These calculated values have been blurred a little, so none is exact

approximate HSE06 gives Hf at an Al site next to a missing O atom in alpha-Al2O3 an energy lowering upon pairing, Hf_Al(-1) + v_O(0) → Hf_Al–v_O(-1) of 2.87 eV.
approximate HSE06 predicts that a complex of N replacing an O atom and a vacancy on the O site in α-quartz SiO2 (remark: N_O–v_O(+1) has rearranged away from the named sites; N_O–v_O(0) has rearranged away from the named sites) has a transition level below conduction band (+1/0) of 3.62 eV.
approximate HSE06 predicts that the Al_Hf-Nb_Hf pair in monoclinic HfO2 has a binding energy of the -1 complex of 0.17 eV.
approximate HSE06 gives Ga replacing a Hf atom paired with Ta on the Hf site in HfZrO4 (Pc) (an ordered alloy) (remark: the host may rearrange around Ga_Hf–Ta_Hf(+2)) a thermodynamic +2/+1 level above the valence band of 0.37 eV.
approximate HSE06 gives P in place of one Si atom next to the Si vacancy in 4H-SiC (remark: P_Si–v_Si can rearrange into a lower defect; v_Si can rearrange into a lower defect) a pair binding energy (P_Si(+1) + v_Si(-2) → P_Si–v_Si(-1)) of 1.35 eV.
approximate HSE06 gives F on O's site next to a vacancy of Zr in monoclinic ZrO2 (remark: F_O–v_Zr can rearrange into a lower defect; v_Zr can rearrange into a lower defect) an equilibrium binding energy at mid-gap of 1.59 eV.
approximate HSE06 gives a nearest-neighbor pair of the O vacancy and an Al_Ge substitution in rutile GeO2 a binding energy when E_F lies at the conduction band's bottom of 0.47 eV.
approximate HSE06 predicts that substitutional aluminum on the silicon sublattice next to a Na_i interstitial in silicon has a charge-conserving binding energy for Al_Si(-1) + Na_i(+1) → Al_Si–Na_i(0) of 0.73 eV.
approximate HSE06 gives Mg on Ga's site next to interstitial Be in hexagonal GaN a binding energy (positive if they attract) (Mg_Ga(-1) + Be_i(+2) → Mg_Ga–Be_i(+1)) of 1.12 eV.
approximate r2SCAN predicts that H_int^-1 in BN (F-43m) (zinc-blende) has a migration barrier (in all three dimensions) of 1.21 eV.
approximate r2SCAN predicts that F interstitial, q = -1 in rock-salt MgO has a migration barrier (in all three dimensions) of 0.39 eV.
approximate HSE06 gives F on the O sublattice as a nearest neighbour of Sn substituting for In in bixbyite In2O3 a binding energy when E_F lies at the host's own trapped hole's level of -0.43 eV.